- orthorhombic Y2Ru2AuB6 in Cmmm: ML-DFT (r2SCAN) electrical resistivity at 300 K 48 μΩ-cm
- a-Y0.15Ni0.14Ge0.24Se0.47: ML-DFT (r2SCAN) (remark: a learned potential made the glass) static dielectric constant ε_0 19
- hexagonal Ba3(BO3)P in P6_3/mmc, Si-for-B substitution (Si_B): ML-DD-RSH-CAM (remark: further charges may be stable) (+/0) charge transition level above the VBM 1.0 eV
- K2AgVS4 in Fddd, (010) surface, from the bulk band edges: ML-hybrid DFT (HSE06) ionisation energy 5.9 eV
- Sn0.125Ge0.875/Si0.875Ge0.0625Sn0.0625, strained to Si0.5Ge0.5 (001): ML-HSE06 + spin-orbit coupling (remark: this method failed a lab check) barrier height for holes going from Ge0.875Sn0.125 to Si0.875Ge0.0625Sn0.0625 0.9 eV
- hexagonal SrMg2 in P6_3/mmc: ML-DFT (r2SCAN) electrical resistivity at 300 K 21 μΩ-cm
- triclinic BaNiPdO6 in P1: ML-hybrid DFT (HSE06) optical dielectric constant 5.7
- orthorhombic Ba2Al6SnTe12 in Cmc2_1: ML-DFT (r2SCAN) ion-clamped dielectric constant (r²SCAN) 7.1
- crystalline Ru3Zr/amorphous HfO2 stack: ML-DFT (r2SCAN) (remark: a learned potential made the glass; this method failed a lab check) effective work function 4.1 eV
- a-B0.61Ti0.19Si0.13Y0.07O1.66: ML-r²SCAN+rVV10 (remark: a learned potential made the glass) elastic modulus 53 GPa
- monoclinic Ba6Hg9Te5S10 in C2: ML-DFT (r2SCAN) shear elastic modulus 13 GPa
- Mn2CoBe7Pb2 in R-3m: ML-DFT (r2SCAN) shear elastic modulus 44 GPa
- HfSi/amorphous ZrO2 stack: ML-DFT (r2SCAN) (remark: a learned potential made the glass) unrelaxed W_sep 2.7 J/m^2
- RhRu3Ga2 in P4/mmm: ML-DFT (r2SCAN) Drude plasma frequency 5.7 eV
- a-In0.64Te0.2Ga0.16O1.6: ML-r²SCAN+rVV10 (remark: a learned potential made the glass) gravimetric density 6.3 g cm⁻³
- orthorhombic Pd2GeO6 in Pnnm: ML-DFT (r2SCAN) effective mass of electrons 1.0 m₀
- monoclinic Al3VCu4Te4S5 in P2_1, vacant Cu site (Va_Cu), growth conditions giving the lowest defect formation energy: ML-r²SCAN with HSE06 band edges (remark: further charges may be stable) E_form (E_F at midgap) 0.3 eV
- Ba3CaMgSi2N6 in Cc, (010) surface, from the bulk band edges: ML-hybrid DFT (HSE06) ionisation energy 2.4 eV
- Li3Ac9Mn4Cr12O51 in P321: ML-r²SCAN+U hole eff. mass 8 m₀
- NiPO4 in Pna21, (201) surface: ML-DFT (r2SCAN) ionisation energy 7.7 eV
- triclinic SrCaHf8(PO4)12 in P-1: ML-DFT (r2SCAN) hole eff. mass 24 m₀
- tetragonal La5Y2MgAg8 in P4/mmm: ML-DFT (r2SCAN) estimated band-gap energy 0.0 eV
- tetragonal YAg6Si2 in P4/mmm, (102) face: ML-DFT (r2SCAN) E_ad of H using r²SCAN -0.2 eV
- trigonal KY2SbTe2 in P-3m1, (01-12) face: ML-r²SCAN+rVV10 ionisation energy 4.2 eV